Estimated by a model fitted to DFT

- CrB-structured NbB (010)–Cr (110) interface: surrogate r²SCAN+rVV10 (remark: this method has passed no lab check, and failed one on pairs that react) work of separation (WoS) 4.07 J m-2
- SiO$_{2}$ (001) (α-cristobalite type)–Ir (001) interface: surrogate r²SCAN+rVV10 (remark: this method failed a lab check: a work of adhesion's change between two substrates) work of separation (WoS) 2.14 J m-2
- NiSb$_{2}$ (101) [Pnnm]/Ba$_{2}$ZrO$_{4}$ (001) [I4/mmm] stack: surrogate r²SCAN+rVV10 (remark: this method failed a lab check: work of separation) work of interfacial separation 0.54 J m-2
- AuZn (100) [Pm-3m]/TiH$_{2}$ (112) [I4/mmm] stack: surrogate r²SCAN+rVV10 work of interfacial separation 2.26 J m-2